HgNa₆Br₆F₂ [Fm-3m] / ML-r2SCAN+rVV10 / hole effective mass: 2.84 m_0